Surrogate-model predictions

ML-predicted r2SCAN+rVV10 predicts that 4H SiC(11-20) on top of monoclinic InTaO4(010) has a work of separation of 3.24 J/m².
ML-predicted r2SCAN+rVV10 gives orthorhombic MoP2(010) on top of orthorhombic Rb2PtS2(001) (remark: this method failed a lab check: work of separation) a work of separation of 0.55 J/m².
ML-predicted r2SCAN+rVV10 predicts that P42/mnm V8N(110) on Fm-3m TiC(100) has a work of separation of 4.06 J/m².
ML-predicted r2SCAN+rVV10 gives cubic NaCl(110) on top of rock-salt LiF(100) a work of separation of 0.3 J/m².
ML-predicted r2SCAN+rVV10 predicts that 4H-CdBr2(0001) on top of cubic GaAs(111)A has a work of separation of 0.28 J/m².
ML-predicted r2SCAN+rVV10 predicts that orthorhombic Mo2C(101) on top of CrB-type NiB(010) has a work of separation of 3.76 J/m².
ML-predicted r2SCAN+rVV10 gives tetragonal MoO2(100) on top of hexagonal Ru(10-10) a work of separation of 1.93 J/m².
ML-predicted r2SCAN+rVV10 predicts that orthorhombic TiSi(110) on top of tetragonal ZrO2(100) (remark: this method failed a lab check: work of separation) has a work of separation of 1.66 J/m².
ML-predicted r2SCAN+rVV10 gives Cr(110) on SnO(001) (litharge structure) (remark: this method failed a lab check: a work of adhesion's change between two substrates) a work of separation of 1.62 J/m².
ML-predicted r2SCAN+rVV10 gives orthorhombic YSi(111) on top of L10 MnPt(001) a work of separation of 3.02 J/m².
ML-predicted r2SCAN+rVV10 predicts that cubic PrB6(111) on top of marcasite-type NiSb2(010) has a work of separation of 0.92 J/m².
ML-predicted r2SCAN+rVV10 predicts that monoclinic Nb2Se(100) on top of orthorhombic Ca2Sn(100) (remark: this method failed a lab check: work of separation) has a work of separation of 1.26 J/m².